formula  space group  system  theory  remark  result
I4/mcm Zr2Ni(110) on C2/m HgCdO2(11-1)  -  -  ML-r2SCAN+rVV10 with HSE06 band edges  this method failed a lab check  n-SBH -0.15 eV
Sm8IrPt7P16  I-4m2, #119  -  ML-PBEsol  4f levels left out  estimated electronic band gap 0.00 eV
La2Ni2Ag(015) slab  Immm, #71  -  ML-r2SCAN+rVV10  -  workfunction 2.95 eV
magnesium sulphide  P6_3mc, #186  native sulfur interstitial  ML-HSE06  further charges may be stable  (+/0) thermodynamic transition level above the valence band edge 0.68 eV